compound  theory  unrelaxed W_sep [J/m²]
monolayer WSSe (Se side down) on HfSiS  ML-r²SCAN+rVV10  0.30
ruthenium dioxide (110)–single-layer zirconium diselenide interface  ML-r²SCAN+rVV10  0.33
rhodium ditelluride–single-layer hafnium diselenide interface  ML-r²SCAN+rVV10  0.28
tin(101)–single-layer germanium selenide interface  ML-r²SCAN+rVV10  0.51
monolayer WSi2N4 on NbSe2  ML-r²SCAN+rVV10  0.31
ruthenium(0001)–single-layer phosphorene interface  ML-r²SCAN+rVV10  3.80
Nb2CS2–single-layer germanium monosulfide interface  ML-r²SCAN+rVV10  0.35
copper(111)–single-layer palladium diselenide interface  ML-r²SCAN+rVV10  1.87
monolayer SnS on Cu(110)  ML-r²SCAN+rVV10  1.42
monolayer PtS2 on TaN(110)  ML-r²SCAN+rVV10  4.00
gallium(010)–single-layer gallium telluride interface  ML-r²SCAN+rVV10  0.41
platinum ditelluride–single-layer gallium selenide interface  ML-r²SCAN+rVV10  0.24
monolayer BiOCl on Ru(0001)  ML-r²SCAN+rVV10  0.58
arsenic(0001)–single-layer tin disulfide interface  ML-r²SCAN+rVV10  0.30
monolayer GaTe on RuO2(110)  ML-r²SCAN+rVV10  0.40
monolayer SnSe2 on Ru(0001)  ML-r²SCAN+rVV10  5.22